ML estimates for possibly hypothetical materials (not first-principles results)

Calculations on Ag2ScRuO5 (P2/c) with ML-DFT (r2SCAN) yield an electron band mass of 2.9 m_0. Calculations on Mg₄Sr₄As₄S₉O₉ (P1̄, #2) with ML-DFT (r2SCAN) yield a bulk modulus B_0 of 50.3 GPa. With ML-hybrid DFT (HSE06), we obtain for AlZn₄InRu₂ (Pnnm, #58) a predicted band-gap energy of 0.00 eV. Calculations on Te₃S (111) (C2/m, #12) with ML-r2SCAN+rVV10 yield a workfunction of 4.76 eV. With ML-r2SCAN+rVV10, we obtain for bilayer YS3 (remark: this method failed a lab check) a work of separation W_sep of 0.328 J m-2. Calculations on non-crystalline Si₀.₅₇Y₀.₂₁Sr₀.₁₃La₀.₀₉O₁.₂₉N₀.₂₈ with ML-r2SCAN with HSE06's shift (remark: a learned potential made the glass; this method failed a lab check) yield a predicted Tauc optical gap of 5.11 eV. Calculations on Ni₅Co₃Nb₄Ti (P4/mmm, #123) with ML-DFT (r2SCAN) yield a plasma frequency ω_p of 3.33 eV. With ML-DFT (r2SCAN), we obtain for a-HfO₂ with a largely disordered Cu₃Zr metal gate (remark: a learned potential made the glass) a work of separation W_sep without relaxation of 3.09 J m-2. With ML-r2SCAN+rVV10, we obtain for hexagonal AlN(101̄0)/tetragonal Cu₂ZnGeS₄(001) (remark: this method failed a lab check) a W_sep of 1.25 J m-2. With ML-DFT (r2SCAN), we obtain for SrIr2Ag5 (Immm) a plasma frequency ω_p of 4.07 eV. Calculations on the Ga₀.₆₂₅Al₀.₃₇₅N–Al₀.₉₃₇₅In₀.₀₆₂₅N heterointerface, coherently strained to (0001)-oriented AlN with ML-HSE06+SOC (remark: this method failed a lab check) yield a valence band offset ΔE_v (positive if lower in the second layer) of 0.38 eV. Calculations on an O-on-P substitution (OP) in Al₂Sr₃P₄ (C2/c, #15) with ML-r2SCAN with HSE06 band edges (remark: further charges may be stable) yield a (+/0) charge transition level above the VBM of 1.73 eV. With ML-r2SCAN+U+rVV10, we obtain for Li2MnI4 (I-42m) a predicted band-gap energy of 3.76 eV. Calculations on non-crystalline Al₄₀Zn₂₈Te₂₃Se₉ (at.%) with ML-r2SCAN with HSE06's shift (remark: a learned potential made the glass; this method failed a lab check) yield a predicted Tauc optical gap of 1.81 eV. With ML-DD-RSH-CAM, we obtain for a Rh-on-Cd substitution (RhCd) in CdCu₂SiSeS₃ (Cm, #8) (remark: further charges may be stable) a (0/−) charge transition level above the VBM of 2.09 eV. With ML-DFT (r2SCAN), we obtain for the (11-22) surface of Y7P3 (P63mc) a surface energy of 1.11 J m-2. With ML-DFT (r2SCAN), we obtain for Ta₃TiO₆ (R3̄, #148) a lattice contribution to the thermal conductivity at 300 K (directional average, single isotope per element, r2SCAN + BTE) of 11.2 W/(m K). Calculations on copper containing dissolved mercury at 900 kelvin with ML-DFT (r2SCAN) yield a grain-boundary segregation free energy ΔG_seg of -0.51 eV. Calculations on the PbSnO₃–AgSbO₃ heterointerface, coherently strained to (001)-oriented PbSnO₃ with an ML model of a dielectric-dependent hybrid+SOC (remark: this method failed a lab check) yield a conduction band offset ΔE_c (positive if lower in the first layer) of -1.99 eV. With ML-DFT (r2SCAN), we obtain for Y3Ag2Au3 (Cmcm) a plasma frequency ω_p of 3.21 eV. With ML-hybrid DFT (HSE06), we obtain for MnPb₃Cl₈ (C222, #21) a predicted band-gap energy of 3.94 eV. With ML-hybrid DFT (HSE06), we obtain for a Gd vacancy (VGd) in ScGdO₃ (Ibca, #73) (remark: further charges may be stable) a (+/0) charge transition level above the VBM of 1.09 eV. With ML-DFT (r2SCAN), we obtain for Mo₇TaN₁₂ (Cm, #8) a G of 170 GPa. Calculations on SnGa₂MgO₆ (P1̄, #2) with ML-DFT (r2SCAN) yield a hole effective mass of 4.3 m_0.